1. non-crystalline Ga16As31S53: ML-r2SCAN+D3 (remark: a learned potential made the glass) estimated gap without tail states 1.8 eV
2. non-crystalline Si0.81Al0.19O1.766N0.093: ML-r2SCAN (remark: a learned potential made the glass) estimated gap with tail states 4.5 eV
3. non-crystalline Si0.4Sc0.35Y0.25O1.279N0.281: ML-r2SCAN (remark: a learned potential made the glass) estimated gap with tail states 3.5 eV
4. non-crystalline 47Al2O3·48.5SiO2·4.5Ta2O5: ML-r2SCAN (remark: a learned potential made the glass) estimated gap with tail states 4.2 eV